# Neural-network predictions for real and hypothetical materials (not first-principles results)

ML-DFT-HSE06 run on Na₅Gd₄Ge₄O₁₆F in R3 finished: electronic permittivity = 2.97
ML-DFT-r2SCAN run on La₃AlSe₆ in Pnnm finished: electronic permittivity = 7.83
ML-DFT-HSE06 run on LiAu(SeO4)2 in C2/c finished: electronic permittivity = 3.28
ML-DFT-HSE06 run on Na₃ScSi₂O₇ in P6₃/mmc finished: electronic permittivity = 2.53
ML-DFT-r2SCAN run on Li₂AlO(BO₃) in P2₁/c finished: electronic permittivity by r2SCAN = 2.44
ML-DFT-HSE06 run on K₄SiIrS₂O₄ in P2₁/c finished: electronic permittivity = 3.21
ML-r2SCAN+U and PBEsol+U run on GaPO₃ in R3c finished: electronic permittivity = 3.46
ML-r2SCAN+U and HSE06 run on SrAl₂(As₂O₇)₂ in P-1 finished: electronic permittivity = 2.85
ML-DFT-HSE06 run on H28C37S10O5 in P-1 finished: electronic permittivity = 3.52
ML-DFT-r2SCAN run on Ba₆PdS₅ in C2/m finished: electronic permittivity by r2SCAN = 5.22
ML-HSE06, on the structure from r2SCAN+rVV10 run on MgV₂O₆ in P-1 finished: electronic permittivity in HSE06 = 4.20
ML-DFT-HSE06 run on Na₄P₂Se₆ in Cmce finished: electronic permittivity = 4.68
ML-DFT-r2SCAN run on PuZn₃Hg₃SeO₆F₁₀ in P2₁/c finished: electronic permittivity by r2SCAN = 3.51
ML-r2SCAN and HSE06 run on Sr₃NbF₁₀ in Cmcm finished: electronic permittivity = 2.33
ML-DFT-HSE06 run on Ba2MgHfS5 in Cmc21 finished: electronic permittivity = 5.19
ML-DFT-r2SCAN run on NdBiFe2O6 in Imm2 finished: electronic permittivity = 6.56
ML-r2SCAN+U and HSE06 run on CdInV₂O₇ in P2₁/c finished: electronic permittivity = 4.34
ML-PBEsol+U run on Ag₂PuF₆ in P2₁/c finished: electronic permittivity = 3.15
ML-DFT-HSE06 run on NaY2NbO6 in P21/c finished: electronic permittivity = 3.86
ML-DFT-r2SCAN run on K4Cu2Te2S in C2 finished: electronic permittivity by r2SCAN = 4.21
ML-DFT-HSE06 run on CuP₃O₈ in Cm finished: electronic permittivity = 2.50
ML-DFT-HSE06 run on K₅SiSb₂P₁₁Au₃ in P2₁/c finished: electronic permittivity = 7.50
ML-DFT-HSE06 run on Sr₂MgAlB₃O₉ in P6₃/m finished: electronic permittivity = 2.86
ML-DFT-HSE06 run on EuZn₂SiTe₄ in P2₁ finished: electronic permittivity = 7.58